Machine-learning estimates, not calculations

Compound	Method	Remark	Work of separation [J/m²]
film of Pt2Ge(10-10) [P-62m] on MgAg(110) [Pm-3m]	surrogate r2SCAN+rVV10	-	2.77
TaC(110)/Ba(110) interface	surrogate r2SCAN+rVV10	this method has passed no lab check, and failed one on pairs that react	2.56
film of CsN3(110) [I4/mcm] on PbTi3O7(001) [P21/m]	surrogate r2SCAN+rVV10	-	0.28
film of WC(10-11) [P-6m2] on NbIr(110) [P4/mmm]	surrogate r2SCAN+rVV10	-	5.36
film of CuMnAs(100) [P4/nmm] on Ru7B3(0001) [P63mc]	surrogate r2SCAN+rVV10	-	4.07
film of TiGa3(101) [I4/mmm] on Ru(10-10) [P63/mmc]	surrogate r2SCAN+rVV10	-	4.39
film of Ag(111) [Fm-3m] on Ca4Sb2O(001) [I4/mmm]	surrogate r2SCAN+rVV10	this method failed a lab check: work of separation	1.01
film of NbC(100) [Fm-3m] on SrMg(111) [Pm-3m]	surrogate r2SCAN+rVV10	-	1.6